Estimated by a model fitted to DFT

Formula & Symmetry & Case & Functional & Remark & Result \\
\hline
crystalline InGaZnO4, with Ga and Zn ordered in rows & - & Be_Ga-Sn_Ga pair & surrogate HSE06 & - & binding energy (positive if they attract) (Be_Ga(-1) + Sn_Ga(+1) → Be_Ga–Sn_Ga(0)) 0.52 eV \\
cubic diamond (C) & - & single Al atom replacing C as a nearest neighbour of an extra Fe atom between lattice sites & surrogate HSE06 & - & binding energy of the complex formed via Al_C(-1) + Fe_i(0) → Al_C–Fe_i(-1) 0.76 eV \\
quartz-type GeO2 & - & La_Ge-Ti_Ge pair & surrogate HSE06 & shallow levels aren't counted & thermodynamic 0/-1 level above the valence band 2.15 eV \\
baddeleyite-type HfO2 & - & one K atom in place of a host Hf atom adjacent to interstitial Cr & estimated HSE06 & shallow levels aren't counted & ε(+1/0) − E_V 1.68 eV \\
quartz (SiO2) & P3221 & one Sn atom in place of a host Si atom with a single Li atom replacing Si as its nearest neighbour & ML-HSE06 & shallow levels aren't counted & location of ε(+1/0) above the valence band edge 1.73 eV \\
ZrSiO4 & - & C atom at an interstitial site carrying total charge +2, zircon-type & ML-predicted r2SCAN & - & rate-limiting migration barrier 1.96 eV \\
β-Ga2O3 & - & complex of Ti in place of one Ga atom and Ti in place of one Ga atom & ML-HSE06 & - & binding energy (positive if they attract) (Ti_Ga(0) + Ti_Ga(+1) → Ti_Ga–Ti_Ga(+1)) 0.1 eV \\
4H-SiC & - & As_Si-Cr_i complex & ML-estimated HSE06 & shallow levels aren't counted & transition level below conduction band (+1/0) 0.67 eV \\
wurtzite GaN & - & Sr_Ga substitutional defect in the first coordination shell of a single Sn atom replacing Ga & ML-HSE06 & - & binding energy (positive if they attract) (Sn_Ga(+1) + Sr_Ga(0) → Sn_Ga–Sr_Ga(+1)) 0.13 eV \\
Ge-I & - & O_Ge-Na_i complex & ML-estimated HSE06 & - & binding energy with the Fermi level at mid-gap 0.84 eV \\
monoclinic ZrO2 & P21/c & In_Zr-Sb_Zr complex & ML-predicted HSE06 & - & complex binding energy for total charge 0 0.32 eV \\
α-Al2O3 & R-3c & Nb_Al-Al_i pair & estimated HSE06 & - & charge-neutral pair binding energy 3.6 eV \\
rhombohedral LaAlO3 & R-3c & nearest-neighbour configuration of Sr at a site normally held by La and a single Zn atom replacing Al & ML-predicted HSE06 & shallow levels aren't counted & +1/0 level, VBM-referenced 0.26 eV \\
hexagonal La2O3 & - & first-neighbour pair formed by one Mg atom in place of a host La atom and S substituting for O & estimated HSE06 & shallow levels aren't counted & transition level for +7/+5 relative to the VBM 0.64 eV \\
silicon & - & vacancy-assisted Cu on Si sites (with V_Si) in the 0 charge state & surrogate HSE06 & - & migration barrier 1.14 eV \\
wurtzite AlN & P63mc & Sc occupying one Al site immediately neighbouring Sn at a site normally held by Al & estimated HSE06 & shallow levels aren't counted & +1/-1 charge-state transition energy above the VBM 4.36 eV \\
bulk 2H-WS2 & - & N_S-Ti_W complex & ML-estimated HSE06 & - & energy lowering upon pairing, N_S(-1) + Ti_W(-2) → N_S–Ti_W(-3) -1.1 eV \\
zinc-blende GaP & F-43m & nearest-neighbor pair of a P vacancy and a Se_P substitution & estimated HSE06 & shallow levels aren't counted & +2/0 level, VBM-referenced 0.79 eV \\
zinc-blende GaAs & - & F_As-V_As complex & surrogate HSE06 & shallow levels aren't counted & transition level for 0/-1 relative to the VBM 0.95 eV \\
cubic BN & - & substitutional Li on the B site adjacent to a single Si atom replacing B & surrogate HSE06 & shallow levels aren't counted & ε(+1/0) − E_V 0.49 eV \\
wurtzite BeO & - & complex of an I_O substitution and substitutional yttrium on the beryllium sublattice & estimated HSE06 & - & complex binding energy for total charge -1 2.24 eV \\
antiferrodistortive SrTiO3 & - & missing Ti atom beside a K_Sr substitution & ML-predicted HSE06 & - & binding energy (positive if they attract) (Fermi level at the host's own trapped hole's level) 0.05 eV \\
zinc-blende InP & - & nearest-neighbor pair of a Fe_i interstitial and substitutional Li on the In sublattice & ML-HSE06 & - & fixed-charge binding energy (q = 0) 1.75 eV \\
CaF2 & Fm-3m & potassium atom occupying a calcium site paired with an extra, interstitial copper atom & ML-HSE06 & shallow levels aren't counted & ε(+2/+1) − E_V 1.29 eV \\